# Output of a DFT surrogate for known or invented materials (not calculations)

Compound, Functional, Remark, Conduction offset (film less substrate) [eV]
tetragonal PbTiO3(100) deposited on TaON(11-1), ML-r2SCAN+rVV10 with HSE06 band edges, -, -0.2
LaSF(001) deposited on CdSnP2(100), ML-r2SCAN+rVV10 with HSE06 band edges, -, -0.6
SrTe(100) deposited on SrSi6N8(100), ML-r2SCAN+rVV10 with HSE06 band edges, -, -0.8
MgI2(01-11) deposited on rhombohedral BaTiO3(11-20), ML-r2SCAN+rVV10 with HSE06 band edges, -, 2.2
LaNbO4(22-1) deposited on CdSnAs2(110), ML-r2SCAN+rVV10 with HSE06 band edges, -, 1.8
LaAsTe(001) deposited on LiC(011), ML-r2SCAN+rVV10 with HSE06 band edges, -, -0.9
KErTe2(10-11) deposited on Ta2O5(100), ML-r2SCAN+rVV10 with HSE06 band edges, 4f levels left out, 1.1
InN(11-20) deposited on ZnGeN2(010), ML-r2SCAN+rVV10 with HSE06 band edges, -, -2.2
hexagonal MoS2(0001) deposited on BaMg2Bi2(0001), ML-r2SCAN+rVV10 with HSE06 band edges, -, -0.6
Cu2CdSnTe4(001) deposited on Mg2SiO4(010), ML-r2SCAN+rVV10 with HSE06 band edges, -, -3.2
R-3m AgScO2(01-12) on Pm-3m K3AuO(110), ML-r2SCAN+rVV10 with HSE06 band edges, -, 0.4
TiCoSb(100) deposited on TiO2(112) (I41/amd), ML-r2SCAN+rVV10 with HSE06 band edges, -, 0.5